ML-DFT-r2SCAN gives a (1 0 0)-oriented surface of Ge3O8Zn2 (space group C2/m) an E_vac − E_VBM of 6.64 eV.
ML-r2SCAN+rVV10 predicts that a (1 0 0)-oriented surface of LaS3Tl (space group P21/c) has an E_vac − E_VBM of 5.30 eV.
ML-DFT-PBEsol predicts that a (1 0 -1)-oriented surface of C3N2Sr2 (space group C2/m) has an E_vac − E_VBM of 4.73 eV.
ML-r2SCAN+rVV10 predicts that a (11-20)-oriented surface of Al3BiIn2Sb4 (space group R3m) has an E_vac − E_VBM of 4.82 eV.
ML-DFT-r2SCAN predicts that a (0 0 1)-oriented surface of C18H15N5O (space group Pmna) has an E_vac − E_VBM of 5.23 eV.
ML-r2SCAN+rVV10 gives a (0 1 1)-oriented surface of Ba2O6SrW (space group Imma) an E_vac − E_VBM of 3.37 eV.
ML-DFT-r2SCAN gives a (0001)-oriented surface of Ca3Pb2Te4 (space group P-3m1) an E_vac − E_VBM of 5.06 eV.
ML-r2SCAN+rVV10 gives a (3 1 2)-oriented surface of B6CaLi2Te2 (space group Cm) an E_vac − E_VBM of 4.26 eV.
ML-r2SCAN+U gives a (0 0 1)-oriented surface of Fe2K4O10Si3 (space group C2/c) an E_vac − E_VBM of 3.23 eV.
ML-r2SCAN+U gives a (0 1 2)-oriented surface of FeLaO6SnZn (space group Pc) an E_vac − E_VBM of 5.78 eV.
ML-r2SCAN+rVV10 predicts that a (0 2 1)-oriented surface of BaMgSrTe3 (space group Pnma) has an E_vac − E_VBM of 4.69 eV.
ML-r2SCAN+rVV10 gives a (1 0 2)-oriented surface of Ca2K3S6U (space group I-4) an E_vac − E_VBM of 3.87 eV.